Estimated by a model fitted to DFT

The Zr_Ge-F_i pair in diamond-cubic Ge (Fd-3m) was studied in estimated HSE06 (remark: shallow levels aren't counted), where its transition level for +1/-1 relative to the VBM equals 0.18 eV.
Cd in place of one Al atom beside substitutional Ca on the Al sublattice in θ-Al2O3 was studied in ML-estimated HSE06, where its binding energy of the complex formed via Ca_Al(+1) + Cd_Al(+1) → Ca_Al–Cd_Al(+2) equals 0.07 eV.
A phosphorus atom occupying a lanthanum site paired with an extra, interstitial chlorine atom in rhombohedral LaAlO3 (R-3c) was studied in ML-estimated HSE06, where its pair binding energy for a Fermi level at mid-gap equals 1.52 eV.
Within ML-estimated HSE06, a Na atom occupying a Zr site paired with Ti substituting for Hf in HfZrO4 (Pc) (an ordered alloy) (remark: shallow levels aren't counted) is found to have an energy of the 0/-1 transition above the valence band top of 0.92 eV.
Within ML-predicted HSE06, Si replacing a N atom beside Se substituting for N in wurtzite AlN is found to have a fixed-charge binding energy (q = +3) of -0.31 eV.
Ca replacing a Sc atom paired with a N_O substitution in bixbyite Sc2O3 was studied in ML-HSE06, where its binding energy (Fermi level at the conduction band's bottom) equals -0.47 eV.
Within ML-estimated HSE06, the first-neighbour pair formed by the S_N substitutional defect and a single Mn atom replacing Ga in alpha-GaN is found to have a binding energy (positive if they attract) (Mn_Ga(+1) + S_N(+1) → Mn_Ga–S_N(+2)) of -0.12 eV.
Within ML-estimated HSE06, the nearest-neighbour pair of substitutional N on the S site and Si substituting for Mo in molybdenite (MoS2) (P63/mmc) is found to have a binding energy evaluated at the valence band's top of 0.24 eV.
Within ML-HSE06, scandium substituting for hafnium next to interstitial nickel in m-HfO2 (remark: shallow levels aren't counted) is found to have a 0/-1 level, VBM-referenced of 3.58 eV.
Cl on the C site next to a Hf_C substitution in 3C-SiC (F-43m) was studied in ML-HSE06, where its complex binding energy with E_F at mid-gap equals 0.21 eV.
Within ML-estimated HSE06, I(i) with charge +1 in ZrO2 (P21/c) (monoclinic) is found to have a migration barrier of 1.86 eV.
Within surrogate HSE06, niobium on the silicon site next to substitutional tin on the silicon sublattice in β-Si3N4 (remark: shallow levels aren't counted) is found to have a -1/-2 ionization level above the VBM of 4.27 eV.
Within ML-estimated HSE06, substitutional Ag on the Zn sublattice paired with Cu at a Zn site in wurtzite ZnO (remark: shallow levels aren't counted) is found to have a thermodynamic +1/0 level above the valence band of 0.27 eV.
Within ML-r2SCAN, Nb on the In site paired with a In vacancy, q = -1 in InP (F-43m) (zinc-blende) is found to have a migration enthalpy of 1.81 eV.
Within estimated HSE06, the first-neighbour pair formed by K at a site normally held by Sn and the Mg-on-Sn substitution in litharge-type SnO is found to have a binding energy (positive if they attract) (Fermi level at the valence band's top) of 0.41 eV.
A single Na interstitial adjacent to one F atom in an interstitial position in α-quartz SiO2 was studied in ML-predicted HSE06 (remark: shallow levels aren't counted), where its +1/0 ionization level above the VBM equals 0.89 eV.